Surrogate-model predictions for possibly hypothetical materials (not calculations):

1. SrCa2Ni3Sn6Pd3 [P-31m], neutral Pd vacancy, Pd-rich: ML-DFT (r2SCAN) formation energy E_f 1.28 eV
2. tetragonal Ba8RhCu5 [No. 82], V_Rh^0, Rh-rich: ML-DFT (r2SCAN) formation energy E_f 0.49 eV
3. trigonal Cs3AcSb2O6 [No. 164], V_Cs^0, Cs-rich: ML-DFT (r2SCAN) formation energy E_f 4.14 eV
4. orthorhombic CaRhCu2 [No. 63], V_Rh^0, Rh-rich: ML-DFT (r2SCAN) formation energy E_f 0.78 eV